Estimates, from a fitted model

Columns: ML-estimated band gap [electron volts]; ML-estimated average atomic volume [Å^3]; ML-estimated heat of formation [eV/atom]
Cu2W2Br2O5 = 1.6 17.2 -1.48
S4 Sr1 Y2 = 3.0 24 -2.44
In1 Sr2 Te5 Y1 = 1.4 34 -1.42
Rb4Zr3Se13.5S0.5 = 1.9 30 -1.16
ScLiTe2 = 1.2 26 -1.36
Eu1 S4 Si1 Tl2 (P3_121) = 1.9 26 -1.13
Sr8Ga5Te4P3O19 = 2.6 17.7 -2.60
KGe1.92Si0.08N3 = 3.3 13.4 -0.43
AlBi2Se1.97S0.03BrCl4 = 1.7 28 -1.04
Cd1 In4 S1 Sb4 = 0.36 32 -0.23
Sr2Ni0.1Zn0.9TeO6 (C2/m) = 4.1 12.5 -2.34
As2 Ce1 O8 Rb2 = 2.7 17.3 -2.29
Ga1.84Cr0.16Fe2Bi2O9 = 2.1 13.1 -1.71
Gd1 K1 Se4 Te1 = 1.4 29 -1.09
Sc2Cd3Se6 = 1.7 26 -1.21
Ca6HfSe8 = 2.4 26 -2.10
As2 Cs2 O19 Ru2 Sr9 = 1.4 15.7 -2.54
B0.01C0.99 = 5.1 5.8 -0.02
CsCeCd0.4Be0.6Se3 (Cmcm) = 2.4 31 -1.66
Mg3 S9 Sb4 (Pnma) = 1.9 23 -0.79
Cu2 Pb1 Sb2 Se6 = 0.9 25 -0.28
Hg3 Na2 Se8 Si2 = 2.3 26 -0.60
Al0.256B0.384In0.13Ga0.23N = 4.0 10.3 -0.98
As2 Cd1 S11 Ta2 (Cm) = 1.8 23 -0.57
Y3Ga0.01Al0.49SiS7 = 2.7 21 -1.89
Ti0.22Fe2.78O4 = 1.6 10.4 -1.80
As6 Sb2 Sr1 Zn11 = 0.36 21 -0.34
Br1 Gd3 Se8 Si2 = 2.2 25 -1.44
In2 S4 Yb1 = 1.4 23 -1.20
Ce2 Cu1 Se4 Tl1 = 1.4 27 -1.53
F9 Ga1 O1 Sn2 Sr2 = 4.6 15.4 -3.05
Gd2 O5 Te1 = 4.2 15.1 -2.88